However they are worded, all statements below give machine-learned estimates of the named method's results, not calculations or measurements. Some random noise has been added.

The short answer is that the estimated HSE06 pair dissociation energy (energy needed to split the neutral pair into isolated neutral defects) for a vacancy left by a missing Sb atom adjacent to a single S atom replacing Sb in GaSb (F-43m) is about 1.43 eV.
The estimated r2SCAN+rVV10 number for the work of separation (relaxed separated slabs minus the joined interface, per unit area, with the impurity on its preferred side) of the Pd(111)/B-type pentoxide-type Ta2O5(100) interface after the addition of 8.4 atoms of B per square nanometre (remark: this method failed a lab check: a work of adhesion's change between two substrates) is about 0.8 J/m2.
Result for the La_Ti substitutional defect in the first coordination shell of Be at a site normally held by Ti in tetragonal SrTiO3, estimated HSE06 level, defect binding energy (pair and separate parts all uncharged, positive means bound): -0.22 eV.
Question: For the Zn interstitial immediately neighbouring interstitial Ta in silicon, what is the defect-pair binding energy (all species neutral, positive for attraction) in estimated HSE06? Answer: 1.2 eV.
Next is the defect in germanium made by adding the Mo interstitial to a vacancy whose nearest neighbours include four C (remark: all defects neutral), where estimated HSE06 puts the interstitial trapping energy at 4.10 eV.
Estimated r2SCAN solute segregation energy (energy with the dopant at its preferred interface site less that with it in the semiconductor) for the Au_i defect at the plane of contact between Zr2Ag and Ge(001) (remark: an idealized interface): about -3.1 eV.
With estimated HSE06, the stepwise interstitial binding energy for one Mn atom in an interstitial position bound to the Zn4V cluster in Ge (Fd-3m) (remark: all defects neutral) is 1.64 eV.
Checked the estimated HSE06 pairwise binding energy for Bi substituting for O and interstitial Mn in adjacent positions in the bixbyite Sc2O3 lattice (remark: all defects neutral) and got 2.6 eV.
The estimated r2SCAN work of separation for Sb(0001) deposited over C at a dose of 9.2e14 cm^-2 on C-ended W2C(110) (ζ-Fe2N structure) (remark: not checked against measurements) is 0.10 J/m².
The estimated r2SCAN value of the relaxed separation work for Ru(0001) on YVO4(100) (zircon structure) with 7.9 C atoms per square nanometre where the two meet (remark: not checked against measurements) is about 0.7 J/m2.
With exchange and correlation described by estimated r2SCAN, the dopant segregation energy for an extra Nb atom between lattice sites where Pb meets Si(110) (remark: an idealized interface) is about -1.23 eV.
Estimated HSE06 puts the pair binding energy for one F atom in an interstitial position with interstitial Ru as its nearest neighbour in θ-Al2O3 (remark: all defects neutral) at 5.1 eV.
When the Co interstitial directly beside F occupying one O site in rutile SnO2 is treated with estimated HSE06, the defect-pair binding energy (all species neutral, positive for attraction) is -0.2 eV.
For reference, the estimated r2SCAN energy of segregation (dopant at the optimal interface site minus dopant in the semiconductor) for an interstitial Hf atom where YGe meets Ge(001) (remark: an idealized interface) is -2.3 eV.
For the Ru(0001)/corundum-type In2O3(0001) boundary decorated with 1.1e15 atoms/cm² of Cl (remark: this method failed a lab check: a work of adhesion's change between two substrates), the film-substrate work of separation (including relaxation, with the impurity remaining on the surface where it is more stable) at the estimated r2SCAN+rVV10 level of theory is about 0.7 J/m2.
For the Mn interstitial attached to a vacancy decorated with four Ga on adjacent substitutional sites in Si (remark: all defects neutral), the binding energy of the added interstitial at the estimated HSE06 level of theory is about 1.76 eV.
For Cr occupying one Ga site next to Ag occupying one Ga site in GaAs (F-43m), the binding energy (drop in energy from two distant neutral defects to one neutral pair) expected from estimated HSE06 is 0.9 eV.
